{"formula": "Rb3AsSb2O6", "sg": "P-3m1", "xc": "ML-r2SCAN shifted to the HSE06 gap with spin–orbit coupling", "refractive index at long wavelengths": 1.93}